Estimated by a model fitted to DFT

tetragonal InGaP2(100) [zincblende (110)]/cubic KMnF3(111) stack / estimated r²SCAN+rVV10 / work of separation: 0.84 J/m²
B2 YAg(110)/cubic Pd3Sn(111) stack / estimated r²SCAN+rVV10 / work of separation: 2.91 J/m²
cubic V3Ge(111)/cubic CaF2(111) stack / estimated r²SCAN+rVV10 (remark: this method failed a lab check: work of separation) / work of separation: 1.52 J/m²
Pm-3m LaMg(110) on P4/nmm SrTiN2(001) / estimated r²SCAN+rVV10 (remark: this method failed a lab check: work of separation) / work of separation: 0.9 J/m²
rhombohedral PdCoO2(01-15)/cubic ScAl3(111) stack / estimated r²SCAN+rVV10 / work of separation: 3.69 J/m²
orthorhombic ThSe2(001)/SiO2(100) (P43212) stack / estimated r²SCAN+rVV10 / work of separation: 2.26 J/m²
Pm-3m Cu3Au(100) on P63/mmc Ta2AlC(0001) / estimated r²SCAN+rVV10 / work of separation: 4.85 J/m²
tetragonal Nb3Si(100)/cubic ZrB12(100) stack / estimated r²SCAN+rVV10 / work of separation: 4.35 J/m²
cubic LaSe(100)/CsCl-type ThTe(100) stack / estimated r²SCAN+rVV10 / work of separation: 1.52 J/m²
monoclinic HfTe3(001)/tetragonal Zr3Te(100) stack / estimated r²SCAN+rVV10 / work of separation: 2.08 J/m²
P4/mmm CoPt(100) on Ibam Ba2ZnBi2(011) / estimated r²SCAN+rVV10 (remark: this method failed a lab check: work of separation) / work of separation: 2.3 J/m²
hexagonal AuSn(10-10)/bcc Nb(100) stack / estimated r²SCAN+rVV10 / work of separation: 3.24 J/m²
fcc Pb(111)/rock-salt ThP(100) stack / estimated r²SCAN+rVV10 / work of separation: 0.98 J/m²
orthorhombic Ru5Si3(010)/cubic GaAs(100) stack / estimated r²SCAN+rVV10 (remark: this method failed a lab check: work of separation) / work of separation: 2.44 J/m²
orthorhombic Sc2S3(001)/monoclinic Cu2SiS3(010) stack / estimated r²SCAN+rVV10 / work of separation: 1.24 J/m²
Pm-3m CoAl(110) on C2/m TaTe2(20-1) / estimated r²SCAN+rVV10 / work of separation: 1.12 J/m²